- amorphous Se53Sc26Y21 oxide: an ML model of a learned potential mass density 4.0 g cm⁻³
- amorphous As25Si5Te63S7: an ML model of a learned potential mass density 5.1 g cm⁻³